Values estimated by a neural network (not calculations)

Q: What does ML-r2SCAN with HSE06 band edges give for a W/α-Ga₂O₃ (0001) stack (remark: this method failed a lab check)?
A: The Schottky barrier Φ_n is 0.5 eV.

Q: What does ML-DFT-r2SCAN give for Al₂Ir₂O₉Sb₂ in Pbam, #55?
A: The static ε_r is 13.

Q: What does ML-r2SCAN+rVV10 give for Zr₂SiAsTe₂ (2L) (remark: this method failed a lab check)?
A: The W_sep is 0.41 J/m2.

Task: estimate the ML-r2SCAN+rVV10 result for normal spinel MgIn₂S₄ (100) deposited on rhombohedral Ga₃PO₇ (112̄0) (remark: this method failed a lab check).
Answer: ideal work of separation 1.7 J/m2

Task: estimate the ML-DFT-HSE06 result for Lu₄N₈Si₃ in R3m, #160.
Answer: predicted band-gap energy 2.5 eV

Task: estimate the ML-DFT-PBEsol result for AlGeSc₂(110) surface in Amm2, #38.
Answer: work function φ 4.1 eV

Q: What does ML-DFT-r2SCAN give for Ba₃Ga₁₀O₂₀Ti in C2/m, #12 (temp. 300 K)?
A: The lattice thermal conductivity without isotope scattering is 2.8 W m-1 K-1.

Q: What does ML-r2SCAN+rVV10 give for the Tl (0001)/ζ-Fe2N-structured V₂C (110) interface (remark: this method failed a lab check)?
A: The ideal work of separation is 2.1 J/m2.

Task: estimate the ML-r2SCAN+rVV10 result for amorphous titanium tantalum oxide (Ta/(Ti+Ta) = 0.2) (remark: a learned potential made the glass).
Answer: ΔE_form -3.2 eV/atom

Task: estimate the ML-HSE06 + SOC result for the Zn₀.₄₃₇₅Cd₀.₅₆₂₅Se–Al₀.₃₁₂₅Ga₀.₆₈₇₅As₀.₈₁₂₅Sb₀.₁₈₇₅ heterointerface (substrate: GaSb(001)) (remark: this method failed a lab check).
Answer: valence band step from Al₀.₃₁₂₅Ga₀.₆₈₇₅As₀.₈₁₂₅Sb₀.₁₈₇₅ to Zn₀.₄₃₇₅Cd₀.₅₆₂₅Se -1.0 eV

Task: estimate the ML-DFT-r2SCAN result for a neutral vacancy on the N sublattice in Ga₂NTa₃ in P4₁32, #213 (N-rich chemical potentials).
Answer: defect formation energy 2.6 eV

Task: estimate the ML-DFT-r2SCAN result for a neutral vacancy on the Br sublattice in Ba₂BrCuO₂ in R3̄m, #166 (Br-rich chemical potentials).
Answer: defect formation energy 4.5 eV

Q: What does ML-r2SCAN+rVV10 with HSE06 band edges give for an orthorhombic HfSi (001)/trigonal SrMg₂Bi₂ (0001) stack (remark: this method failed a lab check)?
A: The Schottky barrier Φ_n is 0.6 eV.

Task: estimate the ML-r2SCAN+rVV10 with HSE06 band edges result for a hexagonal PdTe (101̄1)/monoclinic TiS₃ (001) stack (remark: this method failed a lab check).
Answer: Schottky barrier Φ_n 0.3 eV

Task: estimate the ML-DFT-HSE06 result for Hf₄O₃₇SZr₁₆ in P1, #1.
Answer: predicted band-gap energy 1.6 eV

Q: What does ML-DFT-r2SCAN give for antifluorite dimagnesium carbide?
A: The static ε_r is 18.

Q: What does ML-r2SCAN+rVV10 give for rhombohedral RbLaSe₂ (0001) deposited on cubic InP (110) (remark: this method failed a lab check)?
A: The ideal work of separation is 0.2 J/m2.

Q: What does ML-r2SCAN+rVV10 with HSE06 band edges give for cubic SrF₂ (111) on orthorhombic SrZnO₂ (100)?
A: The valence band step from SrZnO₂ to SrF₂ is -4.4 eV.

Q: What does ML-r2SCAN+rVV10 give for amorphous Si-Y-O-N (cation ratio Si:Y = 58:42, N/(N+O) = 0.37) (remark: a learned potential made the glass)?
A: The gravimetric density is 3.9 g/cc.

Q: What does ML-DD-RSH-CAM give for P on Ga's site in GaP in F-43m (remark: further charges may be stable)?
A: The acceptor level (0/1-) above E_v is 2.0 eV.

Q: What does ML-r2SCAN+U give for Fe₄NiO₁₃PZr₂ in R3, #146?
A: The ΔE_f is -2.3 eV/atom.

Task: estimate the ML-r2SCAN+rVV10 with HSE06 band edges result for the Au (001)/wolframite-structured ZnWO₄ (010) interface.
Answer: Schottky barrier Φ_n 1.2 eV

Task: estimate the ML-r2SCAN+rVV10 result for monolayer SnS on Ti3C2Cl2.
Answer: unrelaxed W_sep 0.3 J/m2

Task: estimate the ML-DFT-r2SCAN result for an isolated Si impurity in iridium in Fm3̄m, #225.
Answer: impurity solution energy relative to its pure element -0.4 eV